* MgLa [Cmcm, #63]: ML-DFT (r2SCAN) (remark: without LO-TO splitting) highest phonon wavenumber at q = 0 (without LO–TO splitting) 216 cm^-1
* NbN (001) (rock salt structure) covered by CuZn (110): ML-r2SCAN+rVV10 (remark: this method failed a lab check) separation work 1.8 J m-2
* F-43m TiPtSn(110) on R3m GeTe(11-20), fit 2: ML-r2SCAN+rVV10 with HSE06 band edges valence band lineup (TiPtSn measured from GeTe) -0.3 eV
* Ti13Nb2 [P-1, #2], (110) facet: ML-DFT (r2SCAN) work function Φ 3.5 eV